crystal, space group, theory, onset of direct absorption at 10 per μm [eV]
C14H18Br2N2Zn, P-1, ML-r2SCAN+rVV10 shifted to the HSE06 gap, 4.1
trithorium tetranitride (Th3N4), I-43d, ML-r2SCAN+rVV10 shifted to the HSE06 gap, 3.3
Mg3B2N4, Pnnm, ML-r2SCAN shifted to the HSE06 gap, 5.5
SrCa2GeTe4, P2/m, ML-r2SCAN+rVV10 shifted to the HSE06 gap, 2.8
C10H8HgO2Li2, C2/c, ML-r2SCAN+rVV10 shifted to the HSE06 gap, 4.4
Si14H18O7, P21, ML-r2SCAN+rVV10 shifted to the HSE06 gap, 4.5
CuPdCl6, P-31c, ML-r2SCAN+rVV10 shifted to the HSE06 gap, 2.2
Sr2EuPaO6, P21/c, ML-r2SCAN shifted to the HSE06 gap, 4.7
CeGaRuO5, P-1, ML-r2SCAN shifted to the HSE06 gap, 1.8
GdMg2CoH8, P-3m1, ML-r2SCAN shifted to the HSE06 gap, 2.4
K6Te2O9, C2/c, ML-r2SCAN shifted to the HSE06 gap, 5.1
Ca4Al4O11, Cmmm, ML-r2SCAN+U shifted to the HSE06 gap, 6.7
CdBr2Cl3, P-1, ML-r2SCAN+rVV10 shifted to the HSE06 gap, 3.5
Pd12O6BrCl11, Amm2, ML-r2SCAN shifted to the HSE06 gap, 2.6
Pb7Br16, P21/c, ML-r2SCAN+U shifted to the HSE06 gap, 3.8
Sr2Sn2Te3Au2Se3, P3m1, ML-r2SCAN shifted to the HSE06 gap, 1.6
Cs2Na3Fe2F12, Cm, ML-r2SCAN+U shifted to the HSE06 gap, 3.4
LiZnCl3, Pnma, ML-r2SCAN shifted to the HSE06 gap, 6.7
CsAg3Se2, P-3m1, ML-r2SCAN+rVV10 shifted to the HSE06 gap, 3.2
Rb2LiHfI6, Cm, ML-r2SCAN+U+rVV10 shifted to the HSE06 gap, 2.0
K2CeAg2Se4, C2/m, ML-r2SCAN+rVV10 shifted to the HSE06 gap, 2.1
Fr2NaTlCl6, Fm-3m, ML-r2SCAN+rVV10 shifted to the HSE06 gap, 4.1
Ba2HgTe2F2, P-4m2, ML-r2SCAN+rVV10 shifted to the HSE06 gap, 2.8
Cs4TlAgAs2Cl12, Fm-3m, ML-r2SCAN+rVV10 shifted to the HSE06 gap, 2.6
trilithium tantalate (Li3TaO4), I-43m, ML-r2SCAN shifted to the HSE06 gap, 6.4
B10H22I2Rb2O4, P-1, ML-r2SCAN+rVV10 shifted to the HSE06 gap, 6.6
TlNiF6, P-1, ML-r2SCAN+U shifted to the HSE06 gap, 3.5
CsRbGeTeS2, C2/m, ML-r2SCAN+rVV10 shifted to the HSE06 gap, 3.4
C28H26N4O10S2, P-1, ML-r2SCAN+rVV10 shifted to the HSE06 gap, 3.1
Ra2Sr2TiMoO9, P1, ML-r2SCAN shifted to the HSE06 gap, 4.1
SiC6N4H8I6, Cmmm, ML-r2SCAN+rVV10 shifted to the HSE06 gap, 3.1
BaH6F8, P-62c, ML-r2SCAN shifted to the HSE06 gap, 10.6